Machine-learning estimates, not calculations

We ran ML-estimated HSE06 on the nearest-neighbour configuration of an extra H atom between lattice sites and In occupying one B site in cubic BAs (space group F-43m) and found that its fixed-charge binding energy (q = +1) is 0.39 eV. We ran ML-predicted HSE06 on Ca at a Ge site next to a P_Si substitution in zinc-blende SiGe (space group F-43m) (an ordered alloy) and found that its binding energy in the neutral charge state is 1.84 eV. When an interstitial F atom in the first coordination shell of one Y atom in place of a host B atom in cubic BN is calculated with ML-predicted HSE06, the binding energy for E_F pinned at mid-gap is 1.14 eV. We ran ML-HSE06 on C substituting for Se immediately neighbouring the In_W substitutional defect in 2H-WSe2 (space group P63/mmc) and found that its binding energy (positive if they attract) (C_Se(-1) + In_W(-1) → C_Se–In_W(-2)) is 0.13 eV. When the Re_Be substitutional defect and one As atom in place of a host O atom on neighbouring sites in α-BeO is calculated with ML-estimated HSE06, the complex binding energy, As_O(+1) + Re_Be(+2) → As_O–Re_Be(+3) is 0.83 eV. We ran ML-estimated HSE06 on P on Si's site next to interstitial Cu in α-quartz SiO2 and found that its reaction energy gain for P_Si(+1) + Cu_i(+2) → P_Si–Cu_i(+3) is -2.03 eV. When a nearest-neighbor pair of a nitrogen interstitial and a carbon interstitial in wurtzite AlN is calculated with ML-estimated HSE06, the complex binding energy, C_i(0) + N_i(0) → C_i–N_i(0) is 2.58 eV. When the Cl_C-F_i complex in 3C-SiC is calculated with ML-estimated HSE06, the complex binding energy with E_F at mid-gap is 2.05 eV. When La on Hf's site next to Si on O's site in monoclinic HfO2 (space group P21/c) is calculated with ML-HSE06, the binding energy (positive if they attract) (La_Hf(-1) + Si_O(+4) → La_Hf–Si_O(+3)) is 1.65 eV. We ran ML-predicted HSE06 on the Be_Mo-N_S pair in molybdenite (MoS2) (space group P63/mmc) and found that its neutral complex dissociation energy is 0.38 eV. When the first-neighbour pair formed by one S atom in place of a host O atom and a vacant O site in anatase TiO2 is calculated with surrogate HSE06, the defect-pair binding energy for S_O(+2) + v_O(+2) → S_O–v_O(+4) is 0.1 eV. We ran ML-predicted HSE06 on Cr at an interstitial site adjacent to O at an interstitial site in Hf0.5Zr0.5O2 in hafnia's polar orthorhombic form, with Hf and Zr in alternate (001) planes and found that its energy gain upon Cr_i(+4) + O_i(0) → Cr_i–O_i(+4) is 0.54 eV. When As on Mg's site next to Se on O's site in rock-salt MgO is calculated with ML-predicted HSE06, the binding energy for all-neutral constituents is 1.02 eV. We ran ML-estimated HSE06 on Br on N's site next to Sn on Si's site in β-Si3N4 and found that its binding energy (positive if they attract) (Br_N(0) + Sn_Si(-2) → Br_N–Sn_Si(-2)) is 1.18 eV. We ran ML-estimated HSE06 on substitutional Fe on the La site adjacent to a single Mg atom replacing Al in rhombohedral LaAlO3 and found that its binding energy (attraction positive) for Fe_La(+1) + Mg_Al(-1) → Fe_La–Mg_Al(0) is 0.54 eV. When Ca in place of one In atom next to Sc replacing an In atom in bixbyite In2O3 (space group Ia-3) is calculated with estimated HSE06, the fixed-charge binding energy for Ca_In(-1) + Sc_In(0) → Ca_In–Sc_In(-1) is 0.06 eV.